Predictions of a model fitted to DFT for known or invented materials (not first-principles results).

Compound; Symmetry; Functional; Result
Na2BaCl4; C2/m; ML-r2SCAN+rVV10; cohesive energy 3.8 eV/atom
tetragonal AlInAs2(100) [zincblende (110)] on hexagonal MoTe2(0001); -; ML-r2SCAN+rVV10 with HSE06 band edges; conduction offset (film less substrate) 0.1 eV
monoclinic LiGaTiGeO6; Cm; ML-DFT-r2SCAN; distance to the next valence band 0.05 eV
Sc2ZnCo; R3m; ML-r2SCAN+rVV10; largest spin moment within a sphere 1.1 μB